Estimated by a model fitted to DFT

With surrogate HSE06, we obtain for a nearest-neighbor pair of Be at a Ge site and a Be_Ge substitution in α-quartz GeO2 (space group P3121) (remark: shallow levels aren't counted) a position of the +1/0 level above the VBM of 0.59 eV.
With ML-estimated HSE06, we obtain for a single Be interstitial immediately neighbouring a vacant Ga site in β-Ga2O3 (remark: shallow levels aren't counted) a transition level above valence band (0/-1) of 1.71 eV.
With ML-HSE06, we obtain for Be on Al's site next to W on La's site in rhombohedral LaAlO3 (remark: shallow levels aren't counted) a thermodynamic +2/+1 level above the valence band of 2.7 eV.
With ML-predicted HSE06, we obtain for substitutional cadmium on the yttrium sublattice beside carbon replacing an yttrium atom in cubic Y2O3 (space group Ia-3) (remark: shallow levels aren't counted) a +4/+3 ionization level above the VBM of 0.06 eV.
Calculations on a F atom occupying an O site paired with substitutional Re on the La sublattice in hexagonal La2O3 (space group P-3m1) with estimated HSE06 (remark: shallow levels aren't counted) yield a -2/-3 thermodynamic level (from VBM) of 4.9 eV.
Calculations on the F_P-Cu_i pair in zinc-blende GaP with surrogate HSE06 (remark: shallow levels aren't counted) yield a transition level above valence band (+1/-1) of 1.49 eV.
Calculations on the Sc_Hf-Ti_Zr complex in Hf0.5Zr0.5O2 in hafnia's polar orthorhombic form, with Hf and Zr in alternate (001) planes with surrogate HSE06 (remark: shallow levels aren't counted) yield a transition level above valence band (-1/-2) of 3.97 eV.
With ML-estimated HSE06, we obtain for zinc substituting for aluminum next to interstitial nitrogen in wurtzite AlN (remark: shallow levels aren't counted) a transition level above valence band (-2/-4) of 5.42 eV.
Calculations on Zr occupying one Al site and the Fe_Al substitutional defect on neighbouring sites in alpha-Al2O3 (space group R-3c) with surrogate HSE06 (remark: shallow levels aren't counted) yield a transition level above valence band (+2/+1) of 0.74 eV.
Calculations on the 1NN complex of Na on the Sc sublattice with a single C interstitial in C-type Sc2O3 with ML-estimated HSE06 (remark: shallow levels aren't counted) yield a -1/-2 ionization level above the VBM of 3.82 eV.
With ML-predicted HSE, we obtain for hafnium-site yttrium neighboring the vanadium interstitial in monoclinic HfO2 (remark: shallow levels aren't counted) a transition level above valence band (+2/+1) of 2.66 eV.
Calculations on a Cr_i interstitial beside Au replacing a C atom in 4H-SiC with estimated HSE06 (remark: shallow levels aren't counted) yield a position of the +2/+1 level above the VBM of 0.46 eV.